Surrogate-model predictions

When Sn on Al's site next to interstitial C in alpha-Al2O3 [R-3c] is calculated with estimated HSE06, the binding energy of the 0 complex is 1.29 eV.
When In on Hf's site next to interstitial C in monoclinic HfO2 is calculated with ML-HSE06, the binding energy associated with In_Hf(-1) + C_i(0) → In_Hf–C_i(-1) is 0.33 eV.
When interstitial Sn carrying total charge 0 in wurtzite GaN is calculated with ML-estimated r2SCAN, the rate-limiting migration barrier is 1.45 eV.
We ran ML-HSE06 on a complex of a N interstitial and a Si interstitial in diamond cubic Si [Fd-3m] (remark: shallow levels aren't counted) and found that its ε(+1/-1) referenced to the valence band edge is 1.09 eV.
When S replacing an O atom beside La in place of one Zr atom in monoclinic ZrO2 is calculated with ML-HSE06, the charge-conserving binding energy for La_Zr(-1) + S_O(+6) → La_Zr–S_O(+5) is 1.56 eV.
When Zn substituting for Ga paired with Mo substituting for Ga at nearest-neighbour distance in beta-Ga2O3 [C2/m] is calculated with ML-HSE06 (remark: shallow levels aren't counted), the position of the +2/+1 level above the VBM is 1.75 eV.
We ran surrogate HSE06 on a Ti_Ga substitution beside C replacing an As atom in ZB GaAs and found that its binding energy when E_F lies at the conduction band's bottom is 0.07 eV.
When P on the C sublattice next to one Ni atom in place of a host C atom in 4H-SiC is calculated with ML-predicted HSE06, the association energy for Ni_C(-1) + P_C(+1) → Ni_C–P_C(0) is 0.45 eV.
When Mo on the Al site next to Zn in place of one Al atom in wurtzite AlN [P63mc] is calculated with ML-estimated HSE06, the binding energy of the +2 complex is 1.55 eV.